Predictions of a model fitted to DFT for real and hypothetical materials.

When SrFe3O(PO4)3 [P2_1/m, no. 11] is calculated with ML-r2SCAN+U and HSE06, the static ε_r is 10.4.
We ran ML-r2SCANh on the potassium chromium iridium sulfide KCr3Ir2S8 [C2/m, no. 12] and found that its static ε_r is 12.6.
We ran ML-r2SCAN and r2SCAN+rVV10 on AgGeSiP3 [Cc] and found that its static ε_r is 15.1.
When Y2Si7O2 [R-3m, no. 166] is calculated with ML-r2SCAN0, the static ε_r is 13.4.
We ran ML-r2SCAN on Na4BTeAu2 [P4_12_12, no. 92] and found that its static ε_r is 12.5.
We ran ML-r2SCAN on Fe2Co9B14O32 [Cc, no. 9] and found that its static ε_r is 8.5.
When TmBi2O4I [Ibam] is calculated with ML-r2SCAN, the static ε_r is 27.7.
When Ca7W4O19 [C2/m] is calculated with ML-r2SCAN, the static ε_r is 44.6.
We ran ML-r2SCAN on the barium americium tantalum oxide Ba2AmTaO6 [R-3, no. 148] and found that its static ε_r is 38.2.
We ran ML-r2SCAN on K2CdP2O7 [C2/c, no. 15] and found that its static ε_r is 7.5.
We ran ML-r2SCAN and r2SCAN+rVV10 on Sr3Ge2As4 [C2/c, no. 15] and found that its static ε_r is 15.6.
We ran ML-r2SCAN on the radium scandium oxide Ra2Sc2O5 [P6_3/mmc, no. 194] and found that its static ε_r is 21.5.
We ran ML-r2SCAN on the lithium magnesium indium antimonide LiMg2InSb4 [Pc, no. 7] and found that its static ε_r is 19.6.
When KAg2PSe4 [I-42m, no. 121] is calculated with ML-r2SCAN and r2SCAN+rVV10, the static ε_r is 10.2.
We ran ML-r2SCAN and r2SCAN+rVV10 on Sr2SiSe2Te2 [Ama2] and found that its static ε_r is 11.4.
We ran ML-r2SCAN and r2SCAN+rVV10 on Ba3La2ScTe9Au3 [P-1, no. 2] and found that its static ε_r is 18.3.
We ran ML-r2SCAN and r2SCAN+rVV10 on As4O8 [C2/c] and found that its static ε_r is 9.7.
When the cesium rubidium iodide Cs3RbI4 [P2_1, no. 4] is calculated with ML-r2SCAN and r2SCAN+rVV10, the static ε_r is 5.40.
When the holmium bismuth sulfide Ho3BiS6 [Ia-3, no. 206] is calculated with ML-r2SCAN, the static ε_r is 19.2.
We ran ML-r2SCAN on KNaAsOF5 [P4/nmm, no. 129] and found that its static ε_r is 5.15.
When the sodium lithium oxide Na2Li8O5 [P4/nmm, no. 129] is calculated with ML-r2SCAN, the static ε_r is 8.5.
We ran ML-HSEsol on Ni3InIO8 [R-3m, no. 166] and found that its static ε_r is 8.8.
When CuAlGe2S6 [P1, no. 1] is calculated with ML-HSEsol, the static ε_r is 8.1.
When C3H3NaMnO6 [P213] is calculated with ML-r2SCAN+U+rVV10 and HSE06, the static ε_r is 4.69.
When Sr2ZrO4 [I4/mmm] is calculated with ML-r2SCAN, the static ε_r is 52.7.
We ran ML-r2SCAN on the barium actinium selenide BaAc2Se4 [I-42d, no. 122] and found that its static ε_r is 18.2.
We ran ML-r2SCAN and HSE06 on NiTi2O2(PO4)2 [P2_1/c, no. 14] and found that its static ε_r is 11.1.
When the potassium lutetium copper oxide KLu2CuO4 [P-3m1, no. 164] is calculated with ML-r2SCAN, the static ε_r is 11.1.
When La3FeSbO7 [I4mm] is calculated with ML-r2SCAN+U and HSE06, the static ε_r is 32.0.
When C4H13GaN2 [P-1, no. 2] is calculated with ML-r2SCAN+rVV10 and HSE06, the static ε_r is 3.71.
We ran ML-r2SCAN and HSE06 on NaBaH2F [Pnma, no. 62] and found that its static ε_r is 9.6.
When CdHgAs2P2 [Pca2_1, no. 29] is calculated with ML-r2SCAN, the static ε_r is 16.2.